{"compound": "AlMg2Pd", "space_group": "Amm2", "method": "ML-DFT (r2SCAN)", "interband ε2 (1.5 eV)": 23.4}
{"compound": "V4GeSi3As4", "space_group": "Pmm2", "method": "ML-DFT (r2SCAN)", "interband ε2 (1.5 eV)": 17.3}
{"compound": "Cu3La9Lu10Pb3Pd8", "space_group": "P6_3mc", "method": "ML-DFT (r2SCAN)", "interband ε2 (1.5 eV)": 25.3}
{"compound": "Ni3Sb2", "space_group": "Ibam", "method": "ML-DFT (r2SCAN)", "interband ε2 (1.5 eV)": 26.0}